Estimated by a model fitted to DFT

HfO2 (Pca21), Cr_i defect in the first coordination shell of As on the Hf sublattice | surrogate HSE06 (remark: shallow levels aren't counted) | -1/-3 level, VBM-referenced: 4.71 eV
Si-I, Ti on Si's site next to interstitial Fe | surrogate HSE06 | binding energy for Ti_Si(0) + Fe_i(0) → Ti_Si–Fe_i(0): 0.26 eV